Calculated results with some random noise added

corundum (aluminum(III) oxide), complex formed by a germanium-for-aluminum substitution and an oxygen vacancy (GeAl–VO) by approximate HSE06 hybrid DFT (remark: Ge_Al–v_O can rearrange into a lower defect) -> (-1/-2) double acceptor level above the valence band 6.7 eV
alpha-quartz silicon(IV) oxide (P3221), complex formed by a fluorine-for-oxygen substitution and a silicon vacancy (FO–VSi) by approximate HSE06 hybrid DFT -> (+1/0) donor level above the valence band 2.68 eV